Values estimated by a neural network (not first-principles results)

Cu$_{2}$RuO$_{5}$ (P1, no. 1) by ML-HSE06 → predicted E$_{gap}$ 1.1 eV
Tl(0001) on CaO(110) (rock salt structure) by ML-r²SCAN+rVV10 (remark: this method failed a lab check) → interfacial cleavage energy 0.9 J m⁻²
Cu$_{2}$PO$_{4}$ (P$\bar{1}$, no. 2), temperature: 300 K by ML-r2SCAN → isotope-pure lattice thermal conductivity (LTC) 1.4 W m⁻¹ K⁻¹
Ba$_{5}$V$_{5}$Te$_{14}$ (P$\bar{3}$m1, no. 164), (11$\bar{2}$0) slab by ML-RPBE → RPBE-calculated carbon adsorption energy ΔE_C* 3.7 eV